A fitted model's guesses for possibly hypothetical materials (not first-principles results):

ML-HSE06 hybrid DFT gives AsO2F (space group Cc) a high-frequency dielectric constant of 3.13.
ML-HSE06 hybrid DFT gives CeVO3 (space group P21/c) a high-frequency dielectric constant of 5.17.
ML-r2SCAN meta-GGA predicts that PrAs2P7 (space group F-43m) has a r2SCAN electronic dielectric constant of 10.7.
ML-HSE06 hybrid DFT gives Li15Ac6La4Y5Se30 (space group R3m) a high-frequency dielectric constant of 5.47.
ML-r2SCAN+U and HSE06 predicts that CaFe2O4 (space group P21) has a high-frequency dielectric constant of 3.72.
ML-r2SCAN+rVV10 and HSE06 gives Sn2H7GdO8S (space group P-1) a high-frequency dielectric constant of 3.19.
ML-r2SCAN meta-GGA gives Ti4InSe7N (space group Pbcm) a r2SCAN electronic dielectric constant of 14.2.
ML-r2SCAN meta-GGA predicts that NaCaB3O6 (space group Pna21) has a high-frequency dielectric constant of 2.50.
ML-HSE06 hybrid DFT predicts that ZnYScSe3 (space group Cmcm) has a high-frequency dielectric constant of 8.6.
ML-HSE06 hybrid DFT gives La2AlRhO6 (space group P21/c) a high-frequency dielectric constant of 4.97.
ML-HSE06 hybrid DFT gives BInSeS (space group P3m1) a high-frequency dielectric constant of 7.27.
ML-r2SCAN meta-GGA gives InGa2I9 (space group P321) a high-frequency dielectric constant of 4.33.
ML-r2SCAN meta-GGA gives CsGa3(SeO3)2Cl6 (space group P1) a r2SCAN electronic dielectric constant of 2.71.
ML-HSE06, on the structure from r2SCAN gives Sr5(PO4)3F (space group P63/m) an ion-clamped dielectric constant from the HSE06 hybrid functional of 2.62.
ML-HSE06 hybrid DFT predicts that CsLiCrO4 (space group P21/c) has a high-frequency dielectric constant of 2.66.
ML-r2SCAN meta-GGA gives Ag2BrF (space group Cmce) a r2SCAN electronic dielectric constant of 4.76.
ML-r2SCANh gives PdZr7W16O64 (space group R3) a high-frequency dielectric constant of 3.51.
ML-r2SCAN and r2SCAN+rVV10 predicts that ordered Hg0.25Zn0.75Se (space group Pmn21) has a high-frequency dielectric constant of 7.24.
ML-HSE06 hybrid DFT gives GePbSe2 (space group Cm) a high-frequency dielectric constant of 17.4.
ML-r2SCAN meta-GGA gives Ba3Mn2Al2Bi2O13 (space group P-1) a high-frequency dielectric constant of 4.74.
ML-r2SCAN meta-GGA gives Li2GeF6 (space group P321) a high-frequency dielectric constant of 2.05.
ML-HSE06 hybrid DFT predicts that Li2InGaTe4 (space group I-4) has a high-frequency dielectric constant of 6.28.
ML-HSE06 hybrid DFT gives NaSbSO2 (space group P43212) a high-frequency dielectric constant of 3.98.
ML-r2SCANh predicts that SrScAlTiO6 (space group P21/c) has a high-frequency dielectric constant of 3.61.